Estimated by a model fitted to DFT

Crystal & Functional & Remark & Ideal work of separation [J m⁻²] \\
\hline
Fm-3m Rh2P (111)/P63/mmc Zr (10-11) & ML-r²SCAN+rVV10 & - & 3.85 \\
P63mc MgTe (11-20)/I-4 Cu2ZnSnS4 (001) & ML-r²SCAN+rVV10 & - & 0.82 \\
Pm-3m VTc (100)/I-4 ZnAl2Se4 (001) & ML-r²SCAN+rVV10 & this method failed a lab check: work of separation & 2.25 \\
P2/c GdTaO4 (010)/I4/mmm RbAgO (110) & ML-r²SCAN+rVV10 & - & 0.63 \\
R-3m Ba2PCl (0001)/P21 Te2O5 (100) & ML-r²SCAN+rVV10 & - & 1.18 \\
P4/nmm BaHCl(001) on I4/mmm Sr4As2O(001) & ML-r²SCAN+rVV10 & - & 0.24 \\
I41/amd TbAsO4 (110)/F-43m GaN (100) & ML-r²SCAN+rVV10 & - & 2.08 \\
Fm-3m Cu(100) on Fm-3m VH2(110) & ML-r²SCAN+rVV10 & - & 2.54 \\
Ti (0001)/MgB-terminated MgB2 (10−14) & ML-r²SCAN+rVV10 & this method has passed no lab check, and failed one on pairs that react & 3.83 \\
Sc (0001)/BeO (11−20) & ML-r²SCAN+rVV10 & this method failed a lab check: a work of adhesion's change between two substrates & 1.27 \\
R-3m PtCoO2 (11-20)/Fm-3m Yb (111) & ML-r²SCAN+rVV10 & - & 3.21 \\
P4/nmm InBi(001) on P4/mmm CuAu(001) & ML-r²SCAN+rVV10 & - & 1.57 \\
R-3m CdCl2 (0001)/I-42d AgGaS2 (101) & ML-r²SCAN+rVV10 & - & 0.22 \\
I4/mcm Mo2B (001)/Fm-3m TiC (100) & ML-r²SCAN+rVV10 & - & 4.11 \\
C2/c Cu6Sn5 (001)/Cmcm HfSi2 (021) & ML-r²SCAN+rVV10 & - & 1.91 \\
Cmcm ZrGe2 (010)/I4/mcm Ir3Si (110) & ML-r²SCAN+rVV10 & - & 5.5 \\